P6_3/mmc Ti(0001)/Pn-3m Cu2O(110) interface; ML-r²SCAN+rVV10 with HSE06 band edges (remark: this method failed a lab check); n-SBH: 0.67 eV
Pm-3m Ba3SnO(100)/P-3m1 Mg3Sb2(10-11) interface; ML-r²SCAN+rVV10 with HSE06 band edges (remark: this method failed a lab check); n-SBH: -0.01 eV
Fm-3m Co2FeAl(110) on Pnma LaYO3(100); ML-r²SCAN+rVV10 with HSE06 band edges (remark: this method failed a lab check); n-SBH: 2.77 eV
P-6m2 ZrTe(10-11) on P3121 GeO2(10-10); ML-r²SCAN+rVV10 with HSE06 band edges (remark: this method failed a lab check); n-SBH: 0.58 eV
Fm-3m LuS(100)/C2/c Nb2O5(100) interface; ML-r²SCAN+rVV10 with HSE06 band edges (remark: this method failed a lab check); n-SBH: 0.24 eV
I4/mmm TiAl3(112)/Pnma P2O5(100) interface; ML-r²SCAN+rVV10 with HSE06 band edges (remark: this method failed a lab check); n-SBH: 0.65 eV
Pm-3m LaZn(110)/C2/c Bi2Se3O10(110) interface; ML-r²SCAN+rVV10 with HSE06 band edges (remark: this method failed a lab check); n-SBH: 0.85 eV
Fm-3m HfC(100) on P-3m1 HfS2(0001); ML-r²SCAN+rVV10 with HSE06 band edges (remark: this method failed a lab check); n-SBH: 0.21 eV
P6_422 TaSi2(0001)/R3m InSe(0001) interface; ML-r²SCAN+rVV10 with HSE06 band edges (remark: this method failed a lab check); n-SBH: -0.07 eV
Ccce AuSn4(010)/Pnma Mg2SiO4(100) interface; ML-r²SCAN+rVV10 with HSE06 band edges (remark: this method failed a lab check); n-SBH: 3.49 eV
P6_3/mmc Co(10-11)/F-43m CdS(110) interface; ML-r²SCAN+rVV10 with HSE06 band edges (remark: this method failed a lab check); n-SBH: -0.09 eV
Fm-3m Pt(111)/I-42d AgAlTe2(103) interface, coincidence cell 4; ML-r²SCAN+rVV10 with HSE06 band edges (remark: this method failed a lab check); n-SBH: 1.35 eV